| compound | symmetry | case | functional | remark | result |
|---|---|---|---|---|---|
| SrMgO2 | P4/mmm, no. 123 | - | ML-PBEsol+U | - | ε_inf 3.95 |
| Na3Tl6Ru15Rh2O18 | P-62m, no. 189 | - | ML-r2SCAN+rVV10 | - | shear modulus 42.8 GPa |
| YHf2Re6 | Cmcm, no. 63 | (010) surface plane | ML-DFT-r2SCAN | - | surface energy σ 2.68 J/m2 |
| Li6Co3Bi2S9 | P4122 | temperature: 300 | ML-DFT-r2SCAN | - | average lattice thermal conductivity κL at 300 K without isotope scattering (Boltzmann transport equation, r2SCAN) 2.02 W/m·K |
| Fr2CsCrH6 | Fm-3m, no. 225 | - | ML-DFT-HSE06 | - | estimated band-gap energy 4.44 eV |
| amorphous Ta51Bi49 oxide | - | - | ML-r2SCAN+rVV10 | a learned potential made the glass | formation energy per atom (E_form) -2.36 eV per atom |
| AgMg(110) on ZrO2(001) (tetragonal zirconia structure) | - | - | ML-r2SCAN+rVV10 | this method failed a lab check | ideal work of separation (W_sep) 1.14 J/m2 |
| C17H15N3 | P-1, no. 2 | - | ML-DFT-HSE06 | - | estimated band-gap energy 3.23 eV |
| GaAl5Sb2As4 | P-4m2, no. 115 | - | ML-DFT-HSE06 | - | estimated band-gap energy 1.34 eV |
| P0.42Sn0.31In0.27Ox glass | - | - | ML-r2SCAN with HSE06's shift | a learned potential made the glass; this method failed a lab check | estimated Tauc gap energy ET 3.68 eV |
| NbReTe4 | Pmma, no. 51 | - | ML-r2SCAN+rVV10 | - | CBM effective mass 0.77 mₑ |
| Hf2AsSe6 | C2/m, no. 12 | - | ML-r2SCAN+rVV10 | - | estimated band-gap energy 0.00 eV |
| ordered TiZnIn0.4Ga0.6Ir | P3m1, no. 156 | interstitial Ti (Ti_i) diffusion, path: the easiest | ML-r2SCAN on a learned potential's paths | - | migration barrier 1.02 eV |
| ScZr12Al3 | P-3m1, no. 164 | - | ML-DFT-r2SCAN | - | free-carrier plasma frequency 2.56 eV |
| R-3m B(10-11)/I-42d CuInSe2(101) interface | - | - | ML-r2SCAN+rVV10 with HSE06 band edges | - | valence band offset Ev(B) − Ev(CuInSe2) 0.40 eV |
| I4/m Ba2CaWO6(112) on F-43m ZnS(110) | - | - | ML-r2SCAN+rVV10 | this method failed a lab check | separation work 1.02 J/m2 |
| NdCo9Zn4 | I4/mcm, no. 140 | (110) surface plane | ML-DFT-r2SCAN | - | work function Φ 3.82 eV |
| ZrCrPd14 | Cmmm, no. 65 | (010) surface plane | ML-DFT-r2SCAN | - | surface energy σ 1.59 J/m2 |
| ordered NaLaHf1.5Ti0.5O6 | P1, no. 1 | - | ML-DFT-r2SCAN | - | ε(0) 44.8 |
| Tl2HPO4 | P21/c, no. 14 | - | ML-DFT-r2SCAN | - | ε_inf 3.73 |
| C40H26K2Br8 | C2/c, no. 15 | - | ML-r2SCAN+rVV10 | - | CBM effective mass 3.7 mₑ |
| Rb2UO2S2 | Pna21, no. 33 | - | ML-DFT-HSE06 | - | ε_inf 3.75 |
| SnVO3F | C2/c, no. 15 | - | ML-r2SCAN+rVV10 | - | CBM effective mass 3.0 mₑ |
| CrCl3 | R-3 | (21-34) surface, from the bulk band edges | ML-r2SCAN+U+rVV10 | - | valence band maximum below the vacuum level 7.90 eV |